Learned estimates of DFT results for possibly hypothetical materials (not simulated directly)

Q: What does ML-r²SCAN+rVV10 give for amorphous tantalum hafnium bismuth oxide (Hf/(Ta+Hf+Bi) = 0.23, Bi/(Ta+Hf+Bi) = 0.16) (remark: a learned potential made the glass)?
A: The Young's modulus (Y) is 94 GPa.

Q: What does ML-r²SCAN+rVV10 give for amorphous aluminum lanthanum tantalum oxide (La/(Al+La+Ta) = 0.36, Ta/(Al+La+Ta) = 0.08) (remark: a learned potential made the glass)?
A: The Young's modulus (Y) is 101 GPa.